Properties predicted by machine learning (not first-principles results).

With ML-HSE06 hybrid DFT, we obtain for trigonal ZrGeBAsO8 (P3_1, no. 144) a predicted VBM–CBM gap of 5.72 eV.

Calculations on tetragonal U2O2HBr (P4mm, no. 99) with ML-HSE06 hybrid DFT yield a predicted VBM–CBM gap of 1.58 eV.

With ML-HSE06 hybrid DFT, we obtain for monoclinic BaNi3V2O8(OH)2 (C2/m, no. 12) a predicted VBM–CBM gap of 4.06 eV.

With ML-HSE06 hybrid DFT, we obtain for AgInSeS (P1) a predicted VBM–CBM gap of 1.36 eV.

Calculations on Ca3Si3Sb2O12 (P21/c) with ML-HSE06 hybrid DFT yield a predicted VBM–CBM gap of 4.58 eV.

With ML-HSE06 hybrid DFT, we obtain for monoclinic Cs2BaSiO4 (C2/m, no. 12) a predicted VBM–CBM gap of 5.06 eV.

With ML-HSE06 hybrid DFT, we obtain for triclinic La3Mg2V3O14 (P1, no. 1) a predicted VBM–CBM gap of 4.65 eV.

With an ML model of an optimally tuned hybrid with spin-orbit coupling, we obtain for KCr(SeO4)2 (C2/m) a predicted VBM–CBM gap of 6.06 eV.

With ML-HSE06 hybrid DFT, we obtain for tetragonal Be6Al4Si3C3 (P4/m, no. 83) a predicted VBM–CBM gap of 0.09 eV.

Calculations on trigonal Y2TeSe2 (P-3m1, no. 164) with ML-HSE06 hybrid DFT yield a predicted VBM–CBM gap of 2.06 eV.

Calculations on triclinic Sc8V7WO32 (P1, no. 1) with ML-HSE06 hybrid DFT yield a predicted VBM–CBM gap of 1.67 eV.

With ML-HSE06 hybrid DFT, we obtain for cubic Zr4AuS3 (Pm-3m, no. 221) a predicted VBM–CBM gap of 0.00 eV.